Estimated by a model fitted to DFT

cubic Y2O3 (Ia-3), nearest-neighbor pair of interstitial nickel and a nitrogen atom occupying an oxygen site by ML-estimated HSE06 (remark: shallow levels aren't counted) => (+2/+1) level measured from the valence band maximum 1.62 eV
fluorite CeO2, nearest-neighbor pair of substitutional rhenium on the cerium sublattice and boron at a cerium site by ML-HSE06 => binding energy of the +2 complex 1.06 eV
anatase TiO2, single Al atom replacing Ti as a nearest neighbour of one As atom in place of a host Ti atom by estimated HSE06 => binding energy at E_F = the conduction band's bottom 0.1 eV
zinc-blende AlAs (F-43m), Sc on Al's site next to interstitial vanadium (V, which isn't a vacancy) by ML-HSE => complex binding energy for Fermi level in the middle of the gap (energy cost of separating the pair) 0.31 eV
monoclinic HfO2 (P21/c), single In atom replacing Hf as a nearest neighbour of interstitial N by surrogate HSE06 (remark: shallow levels aren't counted) => +2/+1 level relative to the VBM 1.36 eV
4H-SiC, Ni_i defect and Ga substituting for Si on neighbouring sites by ML-HSE06 => association energy for Ga_Si(-1) + Ni_i(+1) → Ga_Si–Ni_i(0) 0.84 eV
hexagonal La2O3 (P-3m1), Ga on the La sublattice directly beside Ca occupying one La site by estimated HSE06 (remark: shallow levels aren't counted) => transition level above valence band (+1/0) 0.68 eV
β-Ga2O3, complex of an extra F atom between lattice sites and an interstitial O atom at nearest-neighbour separation by surrogate HSE06 => binding energy associated with F_i(-1) + O_i(+1) → F_i–O_i(0) 1.04 eV